Estimates from a network trained on simulations:

| Formula | Space group | Case | Functional | Remark | Result |
|---|---|---|---|---|---|
| IrSi/AlGaN2 (10-10) | - | - | ML-r2SCAN | - | interfacial energy per unit area (γ_int) 1.72 J m⁻² |
| GeC | R3m | C vacancy | ML-r2SCAN with HSE06 band edges | further charges may be stable | trap level Et − Ev (1+/0) 1.35 eV |
| GeS2 | P4_2/nmc, no. 137 | Pd dopant on a S site | ML-HSE06 | further charges may be stable | trap level Et − Ev (1+/0) 0.65 eV |
| Si26.5Ti9.8O45.9N17.8 glass | - | - | ML-r2SCAN | a learned potential made the glass | formation energy E_f -2.34 eV atom⁻¹ |
| NbTaSr4K2O10 | Immm, no. 71 | temperature: 300 | ML-r2SCAN | - | isotropic average of the lattice thermal conductivity tensor at 300 K without isotopic disorder (phonon Boltzmann equation, r2SCAN meta-GGA) 2.35 W/(m·K) |
| Zr in the Al matrix (T = 900 K) | - | - | ML-r2SCAN | - | Gibbs energy of GB segregation -0.42 eV |
| In0.3125Ga0.6875As0.375Sb0.625/In0.8125Ga0.1875As0.375Sb0.625 on InAs(001) | - | - | ML-HSE06+SOC | this method failed a lab check | conduction band offset (In0.8125Ga0.1875As0.375Sb0.625 relative to In0.3125Ga0.6875As0.375Sb0.625) -0.11 eV |
| NiMg3Te4 | I-42m | Te on Mg's site, in the growth that favours it most | ML-r2SCAN+rVV10 with HSE06 band edges | further charges may be stable | defect formation enthalpy with the Fermi energy at midgap 1.64 eV |
| Pt2RuCo4BeY2 | I4/mmm, no. 139 | (1 1 2) surface plane | ML-r2SCAN | - | E_vac − EF 3.89 eV |
| PdBa6Na2 | Fm-3m, no. 225 | (1 1 0) surface plane | ML-r2SCAN | - | E_vac − EF 2.39 eV |
| InMgNa2F7 | Imma, no. 74 | - | ML-r2SCAN | - | E_f -3.18 eV atom⁻¹ |
| Cu (111) deposited on TiSi2 (111) (C49 structure) | - | - | ML-r2SCAN+rVV10 | this method failed a lab check | interface separation energy 2.76 J m⁻² |